Estimates, from a fitted model

For each compound: ML-estimated coefficient of linear thermal expansion [10⁻⁶/K]; ML-estimated thermal conductivity k [W/(m K)]; ML-estimated formation enthalpy [eV/atom]; ML-estimated highest Γ-point phonon frequency [cm⁻¹]
Sm₂ZrSn₂: 11.6, 6.4, -0.78, 197
NaMn2: 24.5, 9.8, 0.13, 283
F: 44.1, 2.33, -0.22, 1108
Ru₂₃B₆: 8.0, 19.3, -0.08, 514
In₀.₀₈Tl₀.₉₂: 30.2, 28.9, 0.00, 96.8
TaB₁.₈₇P₀.₀₅: 6.7, 57, -0.66, 842
CaZrO₀.₃₅S₂.₆₅ (Pnma): 12.3, 1.62, -2.22, 476
Li₀.₉₈Fe₀.₇₆Co₀.₂₄O₂: 13.1, 4.75, -1.91, 630